Estimated by a model fitted to DFT

Ca(111) on Al-ended Ti2AlN(0001) (211 MAX structure); ML-r²SCAN+rVV10 (remark: this method has passed no lab check, and failed one on pairs that react); ideal work of separation (W_sep): 1.7 J m-2
I4/mmm Ca4P2O(001) on Pmn21 Cu2ZnSiS4(110); ML-r²SCAN+rVV10; separation work: 0.8 J m-2
hexagonal TiB2(10-12)/α-Ti3SiC2(10-12); ML-r²SCAN+rVV10; separation work: 4.5 J m-2
tetragonal Ba3In2O6(001)/trigonal GaPO4(0001); ML-r²SCAN+rVV10; separation work: 1.7 J m-2
interface between Ba(110) and RhSi(001); ML-r²SCAN+rVV10 (remark: this method has passed no lab check, and failed one on pairs that react); ideal work of separation (W_sep): 2.2 J m-2
interface between Pt(001) and Mo-terminated Mo3Si(110); ML-r²SCAN+rVV10 (remark: this method has passed no lab check, and failed one on pairs that react); ideal work of separation (W_sep): 5.6 J m-2
pyrite-type PdSb2(111)/trigonal HfS2(0001); ML-r²SCAN+rVV10 (remark: this method failed a lab check: work of separation); separation work: 0.8 J m-2
tetragonal LaCuOS(001)/trigonal MgBr2(0001); ML-r²SCAN+rVV10; separation work: 0.3 J m-2
Fm-3m Rh2P(110) on P-3m1 La2O3(01-11); ML-r²SCAN+rVV10 (remark: this method failed a lab check: work of separation); separation work: 1 J m-2
D03 LaMg3(111)/cubic Li2AgSb(110); ML-r²SCAN+rVV10 (remark: this method failed a lab check: work of separation); separation work: 1.4 J m-2
P42/mnm RuO2(100) on Pm-3n Nb3Au(100); ML-r²SCAN+rVV10; separation work: 5.2 J m-2
P63/mcm Y5Ge3(0001) on P4/mmm FePt(001); ML-r²SCAN+rVV10; separation work: 3.7 J m-2